Machine-learned estimates follow: all values approximate what the named method would give, and none is a calculation or measurement. Some random noise has been added.

This section concerns the Cr (110)/lithium niobate-structured LiTaO3 (10-10) interface with 1.3e15 O atoms per square centimetre (remark: this method failed a lab check: a work of adhesion's change between two substrates), whose relaxed film-substrate work of separation in ML-estimated r2SCAN+rVV10 is 0.4 J m⁻².
[ML-estimated hybrid DFT (HSE06)] The E_bind (positive = bound) for neutral defects for Fe on Si's site next to interstitial Mn in zinc-blende SiGe (F-43m, an ordered alloy) is 1.97 eV.
Evaluating the segregation energy per atom (most stable interface position minus a position inside the semiconductor) for substitutional Zn at the SiGe (001) face beneath a layer of LaIr2 (remark: an idealized interface) with ML-estimated DFT (r2SCAN) gives -1.34 eV.
At the ML-estimated hybrid DFT (HSE06) level, the binding energy (positive if they attract) (between neutral defects) for a defect pair of interstitial molybdenum and interstitial nitrogen (Mo_i–N_i) in Si is 1.49 eV.
Going by ML-estimated DFT (r2SCAN), the segregation energy (dopant energy at the best interface site minus that inside the semiconductor) for the TiRh3/Si (001) heterointerface hosting one C atom in place of a host Si atom (remark: an idealized interface) should be -0.3 eV.
In ML-estimated hybrid DFT (HSE06), the binding energy (positive if they attract) (between neutral defects) associated with the Ru$_\text{Cu}$-N$_\text{O}$ complex in cuprite (Cu$_2$O) is 1.9 eV.
[ML-estimated hybrid DFT (HSE06)] The binding energy of the complex (energy released on pairing) for neutral pair from neutral constituents for W on B's site next to Zr on B's site in BN (F-43m) is 0.3 eV.
With ML-estimated hybrid DFT (HSE06), the association energy (isolated defects minus complex) for neutral defects for the Mo-O pair (Mo_i–O_i) in tetragonal SnO is 0.16 eV.
We report the ML-estimated DFT (r2SCAN) minimum segregation energy (interface minus semiconductor interior, at the most favourable site) for Mg at a site normally held by Ge sitting between the Ti film and the Ge (110) surface (remark: an idealized interface) as -1.70 eV.
Next is the In (101)/C49-structured ZrSi2 (001) junction incorporating C at an areal density of 7.3 nm^-2 (remark: not checked against measurements), where ML-estimated DFT (r2SCAN) puts the relaxed adhesion energy (work per area to split the interface, minimized over which surface keeps the impurity) at 0.6 J m⁻².
According to ML-estimated r2SCAN+rVV10, the interfacial work of separation (both surfaces relaxed, impurity retained by the one that binds it more strongly) for the Cu (111)/Ta-terminated ε-Fe2N-structured Ta2N (0001) interface after the addition of 4.1e14 Si atoms per square centimetre (remark: this method has passed no lab check, and failed one on pairs that react) equals 3.26 J m⁻².
The ML-estimated hybrid DFT (HSE06) result for the binding energy (positive if they attract) (between neutral defects) of the Re_Be–La_Be center in wurtzite BeO (P6_3mc, no. 186) is 1.1 eV.
If ML-estimated DFT (r2SCAN) is used for the interface between Ga (010) and FeB-structured TiSi (001) containing 6.8 atoms of Si per square nanometre (remark: not checked against measurements), the resulting relaxed work of separation is about 1.4 J m⁻².
Checked the ML-estimated r2SCAN+rVV10 relaxed work of separation for lithium niobate-structured LiTaO3 (11-20) coated with Cd (0001), with Cr at 0.82 monolayer coverage at the boundary (remark: this method failed a lab check: a work of adhesion's change between two substrates) and got about 1.5 J m⁻².
Question: For Pd (001) deposited over 12.1 atoms of F per square nanometre on rock salt-structured MgO (110) (remark: this method failed a lab check: a work of adhesion's change between two substrates), what is the relaxed work of separation (cost per unit area of detaching the film, with the impurity on the more favourable face) in ML-estimated r2SCAN+rVV10? Answer: 2.49 J m⁻².
For reference, the ML-estimated hybrid DFT (HSE06) binding energy (positive if they attract) (between neutral defects) for a pair made of Al in an interstitial position and Cl replacing Te in ZnTe is 1.0 eV.
